Estimates only: a machine-learned model predicted what each named method would give, and no value below is a calculation or measurement. Some random noise has been added.

For a system consisting of one Au atom in an interstitial position at the boundary between Si(110) and a film of NiSi2 (remark: an idealized interface), the surrogate r2SCAN segregation energy per dopant atom is -1.4 eV.
For Ga on the Si sublattice at the plane of contact between RhSi and Si(001) (remark: an idealized interface), the surrogate r2SCAN bulk-to-interface transfer energy (dopant energy at the best interface site minus that in the semiconductor) is about -0.9 eV.
Property: best-site segregation energy; system: Zn occupying one Si site located at the SiGe3(001)/amorphous Y0.8Ta0.2O1.7 boundary (remark: an idealized interface; a learned potential made the glass); surrogate r2SCAN value: -0.70 eV.
Note that the surrogate r2SCAN segregation energy (negative when the best interface site is more stable than a site inside the semiconductor) for one Ti atom in an interstitial position at the plane of contact between amorphous Dy2O3 and SiGe(001) (remark: an idealized interface; a learned potential made the glass) is -5.6 eV.
For Ga on a host lattice site where Mg (hcp) meets Si(110) (remark: an idealized interface), the best-site segregation energy expected from surrogate r2SCAN is about -0.8 eV.
Surrogate r2SCAN predicts the interfacial segregation energy (energy at the preferred interface site, taking the semiconductor interior as zero) for one Bi atom in place of a host Si atom at an interface site in the TiRu/Si(001) stack (remark: an idealized interface) to be -1.4 eV.
The surrogate r2SCAN value of the segregation energy (dopant energy at the best interface site minus that inside the semiconductor) for C at a site normally held by Ge at the boundary between Ge(110) and a film of Sc (remark: an idealized interface) is about -2.0 eV.
In the case of Be substituting for Si at the buried interface of LaH2-covered Si(111) (remark: an idealized interface), the interface segregation energy from surrogate r2SCAN is -0.7 eV.
In the surrogate r2SCAN description of the As_Ge substitutional defect at the plane of contact between CaSi and Ge(001) (remark: an idealized interface), the interface segregation energy (referenced to the dopant inside the semiconductor, negative if the best interface site attracts it) is -1.1 eV.
Turning to one Sb atom in place of a host Ge atom at the interface of ScSi (CrB type) on Ge(001) (remark: an idealized interface), the surrogate r2SCAN energy of segregation (dopant at the optimal interface site minus dopant in the semiconductor) amounts to -1.4 eV.
Method: surrogate r2SCAN; property: interface segregation energy; structure: a substitutional Bi atom at the plane of contact between Pt2Ge and Ge(111) (remark: an idealized interface); value: -1.3 eV.
In the surrogate r2SCAN description of Hf at an interstitial site at the interface that Si(111) forms with Zr5Ge3 (remark: an idealized interface), the segregation energy (negative when the best interface site is more stable than a site inside the semiconductor) is -2.6 eV.
Our surrogate r2SCAN estimate of the segregation energy per atom (most stable interface position minus a position inside the semiconductor) for the Fe interstitial at the boundary between Si(111) and a film of W (remark: an idealized interface) is -2.6 eV.
With the surrogate r2SCAN functional, the segregation energy per atom (most stable interface position minus a position inside the semiconductor) for a single Pd interstitial at the plane of contact between Rh2Sb and Si(110) (remark: an idealized interface) works out to about -1.8 eV.
Turning to the LuSi (CrB type)/SiGe(001) interface with one Be atom in place of a host Si atom (remark: an idealized interface), the surrogate r2SCAN segregation energy (best interface site versus semiconductor bulk, negative values favour pile-up) amounts to about -1.9 eV.
For a single vanadium interstitial at the interface between HfC and SiGe(001) (remark: an idealized interface), the best-site segregation energy at the surrogate r2SCAN level of theory is -2.4 eV.
In the case of the S_Ge substitutional defect at the interface between Zr3Si2 and Ge(111) (remark: an idealized interface), the bulk-to-interface segregation energy from surrogate r2SCAN is about -4.0 eV.
